amorphous Si31As31Se38 by ML-r2SCAN+rVV10 (remark: a learned potential made the glass) -> energy of formation ΔE_f -0.16 eV atom⁻¹
amorphous 67.6In₂O₃-19.8ZnO-7.2Al₂O₃-5.4Ga₂O₃ (mol%) by ML-r2SCAN+rVV10 (remark: a learned potential made the glass) -> energy of formation ΔE_f -1.88 eV atom⁻¹
a-Hf₀.₅₂Zr₀.₄₈O₀.₆₃₃N₀.₉₁₁ by ML-r2SCAN+rVV10 (remark: a learned potential made the glass) -> energy of formation ΔE_f -2.50 eV atom⁻¹
amorphous Si9S82Se9 by ML-r2SCAN+rVV10 (remark: a learned potential made the glass) -> energy of formation ΔE_f -0.09 eV atom⁻¹